Surrogate-model predictions

Sr-ended strontium molybdate(IV) (001) with a lanthanum(001) overlayer by surrogate r²SCAN+rVV10 (remark: this method has passed no lab check, and failed one on pairs that react) → interfacial cleavage energy 1.31 J m-2
orthorhombic YGe(010)/MAX-phase V2GaC(0001) by surrogate r²SCAN+rVV10 → work of separation (WoS) 3.57 J m-2